Properties predicted by machine learning

| formula | symmetry | case | method | remark | E(−1/0) - E$_{VBM}$ [eV] |
|---|---|---|---|---|---|
| Si$_3$Te$_5$S | P2$_1$/c, #14 | N$_{Te}$ center | ML-DD-RSH-CAM | further charges may be stable | 0.4 |
| Rb3Ge(OH)S3·H2O | P-1 | Sb on Ge's site | ML-HSE06 | further charges may be stable | 2.4 |
| MgSn$_3$Se$_4$ | I$\bar{4}$2m, #121 | V$_{Se}$ center | ML-r2SCAN with HSE06 band edges | further charges may be stable | 0.6 |
| zirconium molybdate | C2/m, #12 | Nb$_{Zr}$ center | ML-r2SCAN+rVV10 with HSE06 band edges | further charges may be stable | 4.0 |
| Sr$_9$Cu$_2$Zn$_4$O$_{14}$ | C2/m, #12 | Li$_{Sr}$ center | ML-r2SCAN with HSE06 band edges | further charges may be stable | 1.1 |
| Mg$_2$Ge$_2$AsP$_3$ | C2, #5 | V$_{P}$ center | ML-HSE06 | further charges may be stable | 0.9 |
| LuBiO$_3$ | Pnma, #62 | Pb$_{Bi}$ center | ML-r2SCAN with HSE06 band edges | further charges may be stable | 0.9 |
| CaC$_4$N$_2$H$_4$Cl$_2$ | C2/m, #12 | V$_{C}$ center | ML-DD-RSH-CAM | further charges may be stable | 5.1 |
| K$_2$BeSiS$_4$ | C2, #5 | Be$_{S}$ center | ML-r2SCAN+rVV10 with HSE06 band edges | further charges may be stable | 3.1 |
| ordered Cd$_{0.5}$Zn$_{0.5}$Se | I$\bar{4}$2d, #122 | Li$_{Zn}$ center | ML-r2SCAN+rVV10 with HSE06 band edges | further charges may be stable | 0.1 |
| copper gallium oxide | R$\bar{3}$m, #166 | N$_{O}$ center | ML-r2SCAN with HSE06 band edges | further charges may be stable | 0.5 |
| Mg$_4$HfS$_6$ | C2/m, #12 | V$_{S}$ center | ML-r2SCAN+rVV10 with HSE06 band edges | further charges may be stable | 2.8 |
| SrLu$_2$Ta$_2$O$_9$ | Cmc2$_1$, #36 | Ta-site vanadium | ML-r2SCAN with HSE06 band edges | further charges may be stable | 2.8 |
| calcium hafnium sulfide | Pnma, #62 | Fe$_{Hf}$ center | ML-r2SCAN with HSE06 band edges | further charges may be stable | 0.5 |
| PZT 25/75 | I4mm, #107 | C$_{O}$ center | ML-HSE06 | further charges may be stable | 1.7 |
| sodium dipotassium citrate | P$\bar{1}$, #2 | N$_{O}$ center | ML-r2SCAN+rVV10 with HSE06 band edges | further charges may be stable | 3.7 |